Within ML-DFT-r2SCAN, Ti16As3S2N3 in P312 is found to have a formation energy per atom of -1.2 eV atom⁻¹.
Fr2Li2TiPbSe5 in P42/mcm was studied in ML-r²SCAN+rVV10, where its formation energy per atom equals -1.3 eV atom⁻¹.
Within ML-DFT-PBEsol, La3Al2Ga3Ni in C2/m is found to have a formation energy per atom of -0.6 eV atom⁻¹.
MgPd12Se24 in P-3m1 was studied in ML-r²SCAN+rVV10, where its formation energy per atom equals -0.4 eV atom⁻¹.